Calculated results with some random noise added

When a nearest-neighbor pair of a F_i interstitial and Nb at a Zr site in monoclinic ZrO2 is calculated with approximate HSE06 (remark: Nb_Zr–F_i can rearrange into a lower defect), the transition level above valence band (-1/-2) is 4.86 eV. When a complex of substitutional F on the O sublattice and Zr at a La site in hexagonal La2O3 [P-3m1] is calculated with approximate HSE06, the energy of the 0/-1 transition above the valence band top is 4.88 eV. When one N atom in place of a host O atom paired with one Cl atom in place of a host O atom at nearest-neighbour distance in cuprite Cu2O is calculated with approximate HSE06 (remark: Cl_O–N_O can rearrange into a lower defect), the +1/0 ionization level above the VBM is 0.23 eV. When Hf on Al's site next to Hf on Al's site in theta-Al2O3 is calculated with approximate HSE06 (remark: the host may rearrange around Hf_Al–Hf_Al(-1); the host may rearrange around Hf_Al–Hf_Al(-2)), the transition level above valence band (-1/-2) is 5.12 eV. When B on Al's site next to interstitial N in wurtzite AlN is calculated with approximate HSE06 (remark: the host may rearrange around B_Al–N_i(-3); B_Al–N_i(-3) may not be converged), the transition level above valence band (-1/-3) is 5.18 eV. When F on O's site next to a vacancy of O in C-type Sc2O3 is calculated with approximate HSE06, the energy of the +2/+1 transition above the valence band top is 3.94 eV. When Al in place of one Si atom next to substitutional N on the O sublattice in zircon, ZrSiO4 is calculated with approximate HSE06 (remark: the host may rearrange around Al_Si–N_O(+2)), the ε(+3/+2) − E_V is 1.91 eV. We ran approximate HSE06 on a H atom at an interstitial site in zinc-blende GaSb [F-43m] (remark: the host may rearrange around H_i(-1)) and found that its ε(+1/-1) above the valence band maximum is 0.45 eV. When a vacant silicon site beside a carbon atom occupying a silicon site in zinc-blende SiGe [F-43m] (an ordered alloy) is calculated with approximate HSE06 (remark: C_Si–v_Si(-2) can rearrange into a lower defect; C_Si–v_Si can rearrange into a lower defect), the transition level for -1/-2 relative to the VBM is 0.7 eV. When a vacancy on the Si site in quartz (SiO2) [P3221] is calculated with approximate HSE06 (remark: the host may rearrange around v_Si(-2); v_Si(-3) may not be converged), the transition level for -2/-3 relative to the VBM is 5.35 eV. When substitutional C on the Si site as a nearest neighbour of a single Cl atom replacing C in 4H-SiC is calculated with approximate HSE06 (remark: C_Si–Cl_C(-1) can rearrange into a lower defect; C_Si–Cl_C can rearrange into a lower defect), the energy of the 0/-1 transition above the valence band top is 3.25 eV. We ran approximate HSE06 on N at a site normally held by O directly beside a single Mg atom replacing Ga in β-Ga2O3 (remark: Mg_Ga–N_O(+1) is lower with its parts further apart; Mg_Ga–N_O(+1) has rearranged away from the named sites; the host may rearrange around Mg_Ga–N_O(+1)) and found that its thermodynamic +1/0 level above the valence band is 2.03 eV. When a nearest-neighbor pair of an extra, interstitial gallium atom and a boron atom occupying a gallium site in wurtzite GaN is calculated with approximate HSE06 (remark: the host may rearrange around B_Ga–Ga_i(-1)), the thermodynamic 0/-1 level above the valence band is 3.35 eV. We ran approximate HSE06 on the Li_Zn-V_In pair in InGaZnO4 [P2/m] (an ordered alloy) (remark: Li_Zn–v_In(0) can rearrange into a lower defect; the host may rearrange around Li_Zn–v_In(0); the host may rearrange around Li_Zn–v_In(-1); Li_Zn–v_In can rearrange into a lower defect) and found that its position of the 0/-1 level above the VBM is 1.16 eV. We ran approximate HSE06 on Na at a site normally held by Zn as a nearest neighbour of S substituting for O in wurtzite ZnO and found that its transition level above valence band (+1/-1) is 0.69 eV. We ran approximate HSE06 on Ga on Mg's site next to a vacancy of O in rock-salt MgO and found that its ε(+1/0) referenced to the valence band edge is 5.55 eV. We ran approximate HSE06 on the V_O-V_O pair in monoclinic HfO2 [P21/c] and found that its ε(+4/+3) above the valence band maximum is 3.29 eV. When the nearest-neighbour configuration of an empty C lattice site and As substituting for C in cubic diamond (C) is calculated with approximate HSE06, the transition level above valence band (0/-1) is 1.18 eV. We ran approximate HSE06 on the V_Si-H_i complex in orthorhombic Si2N2O (remark: the host may rearrange around v_Si–H_i(+1); the host may rearrange around v_Si–H_i(-1)) and found that its thermodynamic charge transition level (+1/-1) from the valence band is 2.07 eV. We ran approximate HSE06 on N substituting for O next to N in place of one O atom in anatase TiO2 (remark: N_O–N_O(+8) has rearranged away from the named sites; N_O–N_O(+8) may not be converged; N_O–N_O(+6) may not be converged; a level of N_O–N_O may be missing) and found that its transition level above valence band (+8/+6) is 1.45 eV. We ran approximate HSE06 on a vacancy of Al next to a vacancy of As in zinc-blende AlAs and found that its transition level above valence band (+1/0) is 0.65 eV. When Zn on Ga's site next to a vacancy of Ga in In0.5Ga0.5As, with In and Ga in alternate (001) planes (the real alloy is mostly random) is calculated with approximate HSE06 (remark: Zn_Ga–v_Ga(-1) can rearrange into a lower defect; Zn_Ga–v_Ga(-2) is lower with its parts further apart; the host may rearrange around Zn_Ga–v_Ga(-2); Zn_Ga–v_Ga can rearrange into a lower defect), the ε(-1/-2) − E_V is 0.32 eV. When a complex of chlorine at a selenium site and rhenium on the tungsten site in 2H-WSe2 [P63/mmc] is calculated with approximate HSE06 (remark: at or just beyond a band edge in HSE06), the transition level above valence band (0/-1) is 1.42 eV. We ran approximate HSE06 on silicon in place of one hafnium atom beside aluminum at a zirconium site in HfZrO4 [Pc] (an ordered alloy) (remark: the host may rearrange around Al_Zr–Si_Hf(+1)) and found that its +1/0 level relative to the VBM is 1.21 eV. We ran approximate HSE06 on the Si_In-F_i complex in bixbyite In2O3 (remark: the host may rearrange around Si_In–F_i(+1); Si_In–F_i(0) is lower with its parts further apart; Si_In–F_i can rearrange into a lower defect) and found that its ε(+1/0) referenced to the valence band edge is 1.76 eV. We ran approximate HSE06 on a nearest-neighbor pair of substitutional Hf on the Ge sublattice and F on the O site in quartz-type GeO2 (remark: F_O–Hf_Ge(-1) has rearranged away from the named sites) and found that its thermodynamic +1/-1 level above the valence band is 4.5 eV. When the Mg_Ti-V_O pair in antiferrodistortive SrTiO3 is calculated with approximate HSE06 (remark: sensitive to the host's soft mode; the perfect host can distort, which the reference lacks; the host may rearrange around Mg_Ti–v_O(+2)), the ε(+2/0) referenced to the valence band edge is 0.48 eV. When Si substituting for Hf immediately neighbouring Al occupying one Si site in hafnon, HfSiO4 is calculated with approximate HSE06 (remark: Al_Si–Si_Hf can rearrange into a lower defect), the 0/-1 ionization level above the VBM is 0.89 eV. When the Au_Si-N_Si pair in silicon is calculated with approximate HSE06, the transition level for +1/0 relative to the VBM is 0.14 eV. We ran approximate HSE06 on one Te atom in place of a host As atom adjacent to Se on the As sublattice in zinc-blende GaAs (remark: the host may rearrange around Se_As–Te_As(0); at or just beyond a band edge in HSE06) and found that its thermodynamic charge transition level (+2/0) from the valence band is 1.18 eV. We ran approximate HSE06 on a nearest-neighbor pair of a Si_B substitution and a Si atom occupying a B site in h-BN [P63/mmc] and found that its E(+2/+1) − E_VBM is 2.23 eV. We ran approximate HSE06 on the 1NN complex of a vacancy on the O sublattice with a single Zr atom replacing Y in cubic Y2O3 [Ia-3] (remark: at or just beyond a band edge in HSE06) and found that its -2/-3 level, VBM-referenced is 6.01 eV.